Approximate values from a learned model for known or invented materials (not first-principles results).

crystal; theory; interface dipole [eV]
Fm-3m Li2Te(110) on P63/mmc SrIn2P2(0001); ML-r²SCAN+rVV10; -0.80
hexagonal Sc2O2S(0001) grown on orthorhombic BaCl2(001); ML-r²SCAN+rVV10; 0.56
cubic LiCl(100) grown on orthorhombic AlGaN2(010) [wurtzite (10-10)]; ML-r²SCAN+rVV10; -0.83
P63/mmc SrIn2P2(0001) on Ia-3 In2O3(100); ML-r²SCAN+rVV10; -0.33
C2/m Gd3BiO3(100) on I-42d CuAlS2(101); ML-r²SCAN+rVV10; -1.44
cubic NaBr(110) grown on rhombohedral RbLaSe2(10-14); ML-r²SCAN+rVV10; 0.14
orthorhombic Rb2PtS2(011) grown on monoclinic Sc2Si2O7(110); ML-r²SCAN+rVV10; -1.62
tetragonal CuGaSe2(101) grown on orthorhombic TlI(010); ML-r²SCAN+rVV10; 0.78
cubic GaAs(110) grown on rhombohedral CrBr3(0001); ML-r²SCAN+rVV10; -0.05
trigonal BiPO4(10-10) grown on orthorhombic CsO(010), fit 2; ML-r²SCAN+rVV10; 2.37
hexagonal AlN(10-10) grown on tetragonal CuGaSe2(110); ML-r²SCAN+rVV10; -0.62
P63/mmc Hf(0001) on R-3m KLuS2(10-14), fit 3; ML-r²SCAN+rVV10; 2.17
orthorhombic NdScO3(100) grown on tetragonal Cu2ZnSnS4(100); ML-r²SCAN+rVV10; -1.07
tetragonal MgF2(100) grown on hexagonal CdSe(10-10); ML-r²SCAN+rVV10; 0.17
Pnnm PtO2(100) on Pmn21 AgCd2GaS4(100); ML-r²SCAN+rVV10; 1.22
cubic ScPd3(111) grown on cubic Cs2ZrCl6(111); ML-r²SCAN+rVV10; 1.18
tetragonal Gd2BiO2(103) grown on hexagonal Sc2O2S(0001); ML-r²SCAN+rVV10; -0.04
cubic PrMg(100) grown on cubic LiCl(100); ML-r²SCAN+rVV10; 0.63
cubic Nb3Te(110) grown on tetragonal Ba2HfS4(001); ML-r²SCAN+rVV10; 1.32
R-3c InF3(01-12) on Fm-3m BaTe(100); ML-r²SCAN+rVV10; 1.74
P-3m1 PtSe2(0001) on P3121 Se(10-10); ML-r²SCAN+rVV10; 0.16
P-31c Ti6O(0001) on P63mc AlN(0001)A; ML-r²SCAN+rVV10; -0.08
tetragonal Ba2ZrO4(001) grown on orthorhombic RbO(001); ML-r²SCAN+rVV10; 0.23
rhombohedral LiPb(01-12) grown on trigonal Nd2O2S(0001); ML-r²SCAN+rVV10; 0.93
cubic LaSn3(100) grown on orthorhombic ZnGeN2(100); ML-r²SCAN+rVV10; -1.24
cubic HfC(100) grown on rhombohedral B6P(0001); ML-r²SCAN+rVV10; -0.96
rhombohedral CdCl2(0001) grown on cubic SrO(100); ML-r²SCAN+rVV10; 0.34
monoclinic MoO2(010) grown on cubic GeTe(110); ML-r²SCAN+rVV10; 1.46
cubic MgO(100) grown on tetragonal ZnSnAs2(110); ML-r²SCAN+rVV10; -0.48
cubic Ar(100) grown on cubic Si(110); ML-r²SCAN+rVV10; -0.22
monoclinic YTaO4(001) grown on hexagonal ZnO(10-10); ML-r²SCAN+rVV10; 0.54
cubic YNi2(100) grown on cubic MgO(100); ML-r²SCAN+rVV10; 1.68